- AuSc4Se3 (P2/c): ML-r2SCAN meta-GGA Drude plasma energy ħΩ_p 2.18 eV